Machine-learning estimates, not calculations

At the ML-estimated HSE06 hybrid DFT level, the As-As pair (As_Al–As_Al) in corundum (Al2O3) shows a binding energy for neutral pair from neutral constituents (energy released on pairing) of 0.43 eV.
At the surrogate HSE06 hybrid DFT level, In on C's site next to O on Si's site in 4H-SiC [P63mc] (remark: shallow levels aren't counted) shows a transition level ε(+/2+) measured from the VBM of 0.42 eV.
At the ML-estimated r2SCAN meta-GGA level, Hf hopping between interstitial positions in hexagonal BeO [P63mc, #186] (wurtzite, 2+ charge state) shows a migration barrier of 1.7 eV.
According to surrogate HSE06 hybrid DFT, Al on B's site next to Nb on B's site in h-BN [P63/mmc] has a binding energy for Al_B× + Nb_B• ⇌ (Al_B–Nb_B)• (energy released on pairing) of 0.51 eV.
According to ML-estimated r2SCAN meta-GGA, Sr hopping between interstitial positions in hexagonal WSe2 [P63/mmc, #194] (bulk 2H, 2+ charge state) has a migration barrier of 1.62 eV.
At the ML-predicted HSE06 hybrid DFT level, the N-Ca pair (N_i–Ca_Sn) in rutile SnO2 shows a binding energy for Ca_Sn′ + N_i•• ⇌ (Ca_Sn–N_i)• (energy released on pairing) of 2.87 eV.
At the estimated HSE06 hybrid DFT level, the Be-Mg pair (Be_i–Mg_Hf) in baddeleyite-type HfO2 shows a binding energy for Mg_Hf× + Be_i•• ⇌ (Mg_Hf–Be_i)•• (energy released on pairing) of 0.6 eV.
At the surrogate HSE06 hybrid DFT level, the Be-As pair (Be_Si–As_Si) in low quartz (SiO2) (remark: shallow levels aren't counted) shows a transition level ε(-/0) measured from the VBM of 2 eV.